Estimates, from a fitted model

For each compound: ML-estimated formation enthalpy [eV per atom]; ML-estimated bulk modulus [GPa]
La₅Mg₂₄: -0.11, 38.9
Pr₂Zn₂S₅: -1.7, 70
FBr: -0.58, 9.6
SBr4: -0.13, 8.6
NaLaK₂Cl₆: -2.4, 19.0
Li2PdI5Br: -0.74, 15.4
Zr₁₄Fe₅₁: -0.19, 142
La₅P₃ (Pnma): -1.3, 67
NbAl₀.₉Cu₁.₁: -0.30, 164
Li₅Nb₃O₁₀: -2.7, 92
BiSb: -0.03, 37.0
Zr₇As₄: -1.1, 125
BiISe₀.₃₈S₀.₆₂: -0.38, 23.6
RbTbH₄: -0.50, 25.9
Pt₂TaSi: -0.70, 244
Sr₄Tm₆SO₁₆: -3.5, 127